Rough figures, taken from calculations and perturbed at random

The O_N-H_i associate in sinoite (Si2N2O) was studied in approximate HSE06 (remark: the host may rearrange around O_N–H_i(-2); some electrons of O_N(-3) may be the host's own), where its binding energy (positive if they attract) (Fermi level at the conduction band's bottom) equals -0.38 eV.

The B_N-Si_B associate in h-BN was studied in approximate HSE06, where its transition level above valence band (+1/0) equals 2.51 eV.